Estimates from a network trained on simulations for real and hypothetical materials

When HgZr(BO$_{3}$)$_{2}$ (R$\bar{3}$, rhombohedral) is calculated with ML-r2SCAN, quasi-harmonic to first order, the mean linear thermal expansion at 300 K by r2SCAN is 4.4 10⁻⁶/K.